Surrogate-model predictions

We ran ML-r2SCAN+rVV10 on SrS(100) (Fm3̄m) with a NaCl(100) (Fm3̄m) overlayer and found that its separation work is 0.31 J/m2.
We ran ML-r2SCAN+rVV10 on P21/m ZrTe3(10-1) on Pa-3 FeS2(100) (remark: this method failed a lab check: work of separation) and found that its separation work is 0.85 J/m2.
We ran ML-r2SCAN+rVV10 on the Cu(001)–SrMoO₃(110) interface (remark: this method has passed no lab check, and failed one on pairs that react) and found that its ideal work of separation (W_sep) is 1.46 J/m2.
When BaF₂(110) (Fm3̄m) with a MgF₂(110) (P4₂/mnm) overlayer is calculated with ML-r2SCAN+rVV10, the separation work is 0.55 J/m2.
We ran ML-r2SCAN+rVV10 on Y(0001) on LaPO4(010) (monazite structure) (remark: this method failed a lab check: a work of adhesion's change between two substrates) and found that its ideal work of separation (W_sep) is 0.98 J/m2.
We ran ML-r2SCAN+rVV10 on Pnma MoGe2(101) on P6/mmm HfB2(11-20) and found that its separation work is 4.07 J/m2.
When SiGe(110) (F4̄3m) with a CaTiO₃(001) (Pnma) overlayer is calculated with ML-r2SCAN+rVV10, the separation work is 1.77 J/m2.
When YB₄(001) (P4/mbm) with a Ta₄N₅(001) (I4/m) overlayer is calculated with ML-r2SCAN+rVV10, the separation work is 2.82 J/m2.
When Ru(0001) (P6₃/mmc) with a Ni₃N(0001) (P6₃22) overlayer is calculated with ML-r2SCAN+rVV10, the separation work is 5.31 J/m2.
We ran ML-r2SCAN+rVV10 on MnTe(101̄0) (P6₃/mmc) with an AuSn₄(001) (Ccce) overlayer (remark: this method failed a lab check: work of separation) and found that its separation work is 0.7 J/m2.
We ran ML-r2SCAN+rVV10 on Ca₂ZnN₂(001) (I4/mmm) with a Sr₃Sn₂O₇(100) (Cmcm) overlayer and found that its separation work is 0.77 J/m2.
When AgCoO₂(0001) (P6₃/mmc) with a BN(0001) (P6₃/mmc) overlayer is calculated with ML-r2SCAN+rVV10, the separation work is 0.39 J/m2.